Calculated results with some random noise added

C [Fd-3m], Be on C's site next to S on C's site | approximate HSE06 | energy released by the reaction Be_C(-2) + S_C(+2) → Be_C–S_C(0) 6.09 eV
bixbyite In2O3, Al_In-Mg_In pair | approximate HSE06 (remark: the host may rearrange around Al_In–Mg_In(+1)) | energy released by the reaction Al_In(+1) + Mg_In(0) → Al_In–Mg_In(+1) 0.38 eV
monoclinic Ga2O3, In on Ga's site next to N on O's site | approximate HSE06 | binding energy (positive if they attract) (In_Ga(0) + N_O(-1) → In_Ga–N_O(-1)) 0.08 eV
monoclinic HfO2 [P21/c], nearest-neighbour configuration of a vacant O site and Si at a site normally held by Hf | approximate HSE06 | binding energy in the neutral charge state 0.93 eV
wurtzite GaN, single F atom replacing N and C occupying one N site on neighbouring sites | approximate HSE06 | binding energy of the pair in charge state +2 0.19 eV
diamond cubic Si, germanium on the silicon site next to a fluorine interstitial | approximate HSE06 | binding energy (positive if they attract) (Ge_Si(0) + F_i(+1) → Ge_Si–F_i(+1)) -0.12 eV
Hf0.5Zr0.5O2 in hafnia's polar orthorhombic form, with Hf and Zr in alternate (001) planes, vacancy left by a missing Hf atom immediately neighbouring W on the Hf sublattice | approximate HSE06 (remark: W_Hf–v_Hf(-5) may not be converged; W_Hf–v_Hf can rearrange into a lower defect; v_Hf can rearrange into a lower defect; a level of W_Hf–v_Hf may be missing) | binding energy associated with W_Hf(-1) + v_Hf(-4) → W_Hf–v_Hf(-5) -0.37 eV
2H-MoS2, C on S's site next to Nb on Mo's site | approximate HSE06 | fixed-charge binding energy for C_S(0) + Nb_Mo(-1) → C_S–Nb_Mo(-1) -0.13 eV
θ-Al2O3, Hf_Al substitutional defect with one N atom in place of a host O atom as its nearest neighbour | approximate HSE06 | energy released by the reaction Hf_Al(0) + N_O(-1) → Hf_Al–N_O(-1) 0.58 eV
α-quartz SiO2, complex of a Ga atom occupying a Si site and Ge substituting for Si | approximate HSE06 | binding energy evaluated at mid-gap 0.34 eV
4H-SiC, Be on Si's site next to Cl on C's site | approximate HSE06 | binding energy of the neutral pair 8.32 eV
hexagonal La2O3, F on O's site next to a vacancy of O | approximate HSE06 | fixed-charge binding energy for F_O(+1) + v_O(0) → F_O–v_O(+1) -0.34 eV